Properties predicted by machine learning for possibly hypothetical materials (not calculations):

ML-r²SCAN gives neutral Va_O in Y2AlCrO6 [P21/c, no. 14] (under oxygen-rich conditions) a ΔE_f of 6.2 eV.